Compound	Space group	Functional	Predicted energy band gap [eV]
Ca8Ti2SiGeO16	#11	ML-HSE06	4.56
Zr2ON2	#11	ML-HSE06	2.28
K3ReClF6	P4/mbm	an ML model of an optimally tuned hybrid with spin-orbit coupling	6.56
NaTlGa2Te3	#12	ML-DD-r²SCANH with spin-orbit coupling	1.31
Sr2LiMg2Sb3O12	#2	ML-GW (G0W0 from r²SCAN)	5.48
AgCdGaO3	#160	ML-HSE06	1.33
Na8Mg9In6SiP16	#1	ML-DD-r²SCANH	2.32
InTiWN2	#99	ML-HSE06	0.00
Ba2NiReO6	Fm-3m	ML-HSE06	1.03
Rb2LiEuCl6	#225	ML-HSE06	2.27
Ba2UOF6	#9	ML-HSE06	3.40
CsLaGeS4	#167	ML-HSE06	3.52
Pb5Ru2O14	#65	ML-HSE06	0.14
MgNi4Zn5Ge2	#74	ML-HSE06	0.00
Li4MgMnNi2O8	#36	ML-HSE06	1.96
GeTa2O6	Pbcn	ML-HSE06	3.43
KBiCuO3	C2/m	ML-HSE06	2.81
Y4MnN5	Immm	ML-HSE06	0.51
SrGdGeF	P4/nmm	ML-HSE06	0.05
NaCa2Te3	#205	ML-HSE06	0.00
K6Sc2V4Ir2RuO21	#82	ML-HSE06	2.03
CsRbPdCl6	#13	ML-HSE06	2.54
Ca3Mg6Mn2Si3	P63/m	ML-HSE06	0.00
Cs4FeAl3S8	#1	ML-HSE06	2.82